# Surrogate-model predictions for materials that may not exist

We ran ML-r2SCAN meta-GGA on Er2Au2Ga (P4/mbm, No. 127) and found that its elastic constant (C66) is 40.2 GPa.
We ran ML-r²SCAN+rVV10 on Ba2LaAgSe4 (P2/m, No. 10) and found that its elastic constant (C66) is 24.0 GPa.
We ran ML-r2SCAN meta-GGA on Ho2Ni5B4 (C2/m, No. 12) and found that its elastic constant (C66) is 94.1 GPa.
When Hf4NiGe (I422) is calculated with ML-r2SCAN meta-GGA, the elastic constant (C66) is 32.6 GPa.